Calculated results with some random noise added

formula & case & method & remark & ε(+7/+5) − E_V [eV] \\
\hline
monoclinic HfO2 & C on the O sublattice directly beside N substituting for O & approximate HSE06 & C_O–N_O(+7) may not be converged; the host may rearrange around C_O–N_O(+5); a level of C_O–N_O may be missing & 0.35 \\